Surrogate-model predictions

Task: estimate the estimated r2SCAN+rVV10 result for Zr$_5$Ge$_3$(10$\bar{1}$0) [P6$_3$/mcm] on Hf$_3$AlN(001) [Cmcm].
Answer: work of separation 3.06 J/m²

Task: estimate the estimated r2SCAN+rVV10 result for Mo$_3$Ge(100) [Pm$\bar{3}$n] on bismuth oxide (10$\bar{1}$) [P2$_1$/c] (remark: this method failed a lab check: work of separation).
Answer: work of separation 1.36 J/m²

Q: What does estimated r2SCAN+rVV10 give for P6222 TaGe2(10-10) on P4/nmm ZrS(001)?
A: The work of separation is 1.42 J/m².

Q: What does estimated r2SCAN+rVV10 give for MgAg(111) [Pm$\bar{3}$m] on Co$_2$MnGa(110) [Fm$\bar{3}$m]?
A: The work of separation is 2.46 J/m².